{"compound": "InPS4 bilayer", "method": "ML-r²SCAN+rVV10", "remark": "this method failed a lab check", "work of separation [J/m²]": 0.237}
{"compound": "RhTe bilayer", "method": "ML-r²SCAN+rVV10", "remark": "this method failed a lab check", "work of separation [J/m²]": 0.690}
{"compound": "bilayer LuOI", "method": "ML-r²SCAN+rVV10", "remark": "this method failed a lab check", "work of separation [J/m²]": 0.265}
{"compound": "bilayer FeBr3", "method": "ML-r²SCAN+rVV10", "remark": "this method failed a lab check", "work of separation [J/m²]": 0.202}
{"compound": "V2Se3 bilayer", "method": "ML-r²SCAN+rVV10", "remark": "this method failed a lab check", "work of separation [J/m²]": 0.344}
{"compound": "SrB2Se6 bilayer", "method": "ML-r²SCAN+rVV10", "remark": "this method failed a lab check", "work of separation [J/m²]": 0.353}
{"compound": "Hf2PTe2 bilayer", "method": "ML-r²SCAN+rVV10", "remark": "this method failed a lab check", "work of separation [J/m²]": 0.355}
{"compound": "Sr2CoO2Br2 bilayer", "method": "ML-r²SCAN+rVV10", "remark": "this method failed a lab check", "work of separation [J/m²]": 0.334}
{"compound": "Bi2Se3 bilayer", "method": "ML-r²SCAN+rVV10", "remark": "this method failed a lab check", "work of separation [J/m²]": 0.287}
{"compound": "bilayer Ta2NiS6", "method": "ML-r²SCAN+rVV10", "remark": "this method failed a lab check", "work of separation [J/m²]": 0.328}
{"compound": "bilayer SrHI", "method": "ML-r²SCAN+rVV10", "remark": "this method failed a lab check", "work of separation [J/m²]": 0.251}
{"compound": "CuSe2Cl bilayer", "method": "ML-r²SCAN+rVV10", "remark": "this method failed a lab check", "work of separation [J/m²]": 0.284}
{"compound": "Al2Te2Se bilayer", "method": "ML-r²SCAN+rVV10", "remark": "this method failed a lab check", "work of separation [J/m²]": 0.228}
{"compound": "Ta3Br8 bilayer", "method": "ML-r²SCAN+rVV10", "remark": "this method failed a lab check", "work of separation [J/m²]": 0.238}
{"compound": "LaI2 bilayer", "method": "ML-r²SCAN+rVV10", "remark": "this method failed a lab check", "work of separation [J/m²]": 0.211}
{"compound": "bilayer AgBiP2Se6", "method": "ML-r²SCAN+rVV10", "remark": "this method failed a lab check", "work of separation [J/m²]": 0.262}
{"compound": "Nb2YSe4 bilayer", "method": "ML-r²SCAN+rVV10", "remark": "this method failed a lab check", "work of separation [J/m²]": 0.368}
{"compound": "bilayer InS", "method": "ML-r²SCAN+rVV10", "remark": "this method failed a lab check", "work of separation [J/m²]": 0.244}
{"compound": "bilayer ScAgP2Se6", "method": "ML-r²SCAN+rVV10", "remark": "this method failed a lab check", "work of separation [J/m²]": 0.253}
{"compound": "YGaI bilayer", "method": "ML-r²SCAN+rVV10", "remark": "this method failed a lab check", "work of separation [J/m²]": 0.236}
{"compound": "bilayer CuBiP2Se6 (group 148)", "method": "ML-r²SCAN+rVV10", "remark": "this method failed a lab check", "work of separation [J/m²]": 0.271}
{"compound": "BaBr2S bilayer", "method": "ML-r²SCAN+rVV10", "remark": "this method failed a lab check", "work of separation [J/m²]": 0.266}
{"compound": "CrTe3 bilayer", "method": "ML-r²SCAN+rVV10", "remark": "this method failed a lab check", "work of separation [J/m²]": 0.417}
{"compound": "bilayer NbOsTe4", "method": "ML-r²SCAN+rVV10", "remark": "this method failed a lab check", "work of separation [J/m²]": 0.374}
{"compound": "CdC4N2H4Cl2 bilayer", "method": "ML-r²SCAN+rVV10", "remark": "this method failed a lab check", "work of separation [J/m²]": 0.323}
{"compound": "CrOCl bilayer", "method": "ML-r²SCAN+rVV10", "remark": "this method failed a lab check", "work of separation [J/m²]": 0.238}
{"compound": "MoMnTeO6 bilayer", "method": "ML-r²SCAN+rVV10", "remark": "this method failed a lab check", "work of separation [J/m²]": 0.541}
{"compound": "GeBi2 bilayer", "method": "ML-r²SCAN+rVV10", "remark": "this method failed a lab check", "work of separation [J/m²]": 0.374}
{"compound": "bilayer PdSeS", "method": "ML-r²SCAN+rVV10", "remark": "this method failed a lab check", "work of separation [J/m²]": 0.413}
{"compound": "PdCl(OH) bilayer", "method": "ML-r²SCAN+rVV10", "remark": "this method failed a lab check", "work of separation [J/m²]": 0.438}
{"compound": "YAgP2O6 bilayer", "method": "ML-r²SCAN+rVV10", "remark": "this method failed a lab check", "work of separation [J/m²]": 0.316}
{"compound": "bilayer MgB2Se6", "method": "ML-r²SCAN+rVV10", "remark": "this method failed a lab check", "work of separation [J/m²]": 0.264}